Machine-learning estimates, not calculations

m-ZrO2, interstitial O beside an extra, interstitial Co atom
functional: ML-estimated HSE06
remark: shallow levels aren't counted
thermodynamic charge transition level (-2/-3) from the valence band: 5.1 eV

4H-SiC, nearest-neighbor pair of P at a Si site and a K atom occupying a Si site
functional: ML-estimated HSE06
binding energy of the neutral pair: 3.04 eV

low quartz (SiO2), Lu-on-Si substitution next to a single F atom replacing O
functional: ML-estimated HSE06
binding energy for F_O(+1) + Lu_Si(-1) → F_O–Lu_Si(0): 2.69 eV

zinc-blende BAs, V_B-As_i pair
functional: estimated HSE06
fixed-charge binding energy (q = 0): 2.84 eV

α-Al2O3, complex of Fe substituting for Al and Ti replacing an Al atom
functional: surrogate HSE06
remark: shallow levels aren't counted
E_C − ε(-2/-3): 0.31 eV

monoclinic HfO2 (P21/c), Be on Hf's site next to Nb on Hf's site
functional: ML-HSE06
complex binding energy for total charge +2: 0.17 eV

bixbyite In2O3 (Ia-3), nearest-neighbor pair of a Cu_i interstitial and S in place of one O atom
functional: surrogate HSE06
binding energy (Fermi level at mid-gap): -0.12 eV

β-Ga2O3, first-neighbour pair formed by W at a site normally held by Ga and one Ni atom in an interstitial position
functional: estimated HSE06
association energy for W_Ga(+1) + Ni_i(0) → W_Ga–Ni_i(+1): 0.28 eV

wurtzite GaN, La_Ga-N_Ga complex
functional: ML-HSE06
binding energy (attraction positive) for La_Ga(0) + N_Ga(-1) → La_Ga–N_Ga(-1): 1.18 eV

bulk 2H-MoS2, first-neighbour pair formed by a single Mg atom replacing Mo and an interstitial N atom
functional: ML-HSE06
remark: shallow levels aren't counted
transition level for -1/-2 relative to the VBM: 0.95 eV

Ge (Fd-3m), cobalt migration by the vacancy mechanism, diamond-cubic, on Ge's site, paired with a vacancy of Ge, charge 0
functional: surrogate r2SCAN
migration barrier: 0.78 eV

rutile TiO2 (P42/mnm), 1NN complex of Zr occupying one Ti site with one C atom in place of a host O atom
functional: ML-estimated HSE06
remark: shallow levels aren't counted
+4/-2 thermodynamic level (from VBM): 2.62 eV